| Crystal | Symmetry | Method | Result |
|---|---|---|---|
| AgBi$_{2}$CuO$_{2}$S$_{2}$ | No. 115 | ML-r2SCAN | hole mass 1.2 m_e |
| Ba$_{3}$Zn$_{3}$(SeO$_{6}$)(NbO$_{4}$)$_{2}$ | No. 150 | ML-r2SCAN | hole mass 5 m_e |
| Y$_{3}$Si$_{2}$O$_{6}$Cl$_{5}$ | No. 124 | ML-r2SCAN | hole mass 4 m_e |
| ordered SrTe$_{0.75}$Se$_{0.25}$ | No. 13 | ML-r²SCAN+rVV10 | hole mass 0.7 m_e |
| K$_{2}$BiTa$_{5}$O$_{15}$ | No. 2 | ML-r²SCAN+U | hole mass 6 m_e |
| VInFeAsO8 | I-4m2 | ML-r²SCAN+U | hole mass 4 m_e |
| Te15H12O4 | P21 | ML-r²SCAN+rVV10 | hole mass 1.5 m_e |
| BiSbS$_{3}$O$_{12}$ | No. 13 | ML-r2SCAN | hole mass 5 m_e |
| C$_{20}$H$_{14}$V$_{2}$O$_{2}$ | No. 14 | ML-r²SCAN+rVV10 | hole mass 12 m_e |
| Re$_{4}$Sn$_{7}$ | No. 116 | ML-r2SCAN | hole mass 1.2 m_e |
| NH$_{4}$AuWSe$_{4}$ | No. 82 | ML-r²SCAN+rVV10 | hole mass 1.5 m_e |
| KBaIn5O9 | P21/c | ML-r2SCAN | hole mass 5 m_e |
| Zr$_{2}$Ni$_{2}$GaSb | No. 122 | ML-r2SCAN | hole mass 1.3 m_e |
| NHS$_{7}$ | No. 62 | an ML model of a calculation of effective masses (r²SCAN on HSE06's structure, without spin-orbit coupling) | mean hole mass 2.6 mₑ |
| C$_{14}$H$_{14}$MnN$_{10}$ | No. 14 | ML-r²SCAN+rVV10 | hole mass 15 m_e |
| C2HRbN8 | Pc | ML-r²SCAN+rVV10 | hole mass 16 m_e |
| Ba2SmOsO6 | Fm-3m | ML-r2SCAN | hole mass 2.1 m_e |
| Ba$_{3}$AgWO$_{6}$F | No. 4 | ML-r2SCAN | hole mass 1.9 m_e |
| ordered Mg$_{2.75}$Zn$_{0.25}$PN | No. 1 | ML-r²SCAN, without spin-orbit coupling, averaged at 300 K, over all directions | mean hole mass 0.8 mₑ |
| PbGeTeSe | No. 5 | ML-r2SCAN | hole mass 0.21 m_e |
| RbZrS2F | P21/m | ML-r²SCAN+rVV10 | hole mass 1.0 m_e |
| C$_{3}$Cr$_{3}$Ti$_{2}$O$_{16}$ | No. 1 | ML-r²SCAN+U | hole mass 9 m_e |
| LiGdTe$_{2}$ | No. 166 | ML-r²SCAN+rVV10 | hole mass 0.6 m_e |
| Sr$_{4}$FeHfO$_{8}$ | No. 65 | ML-r²SCAN+U | hole mass 1.7 m_e |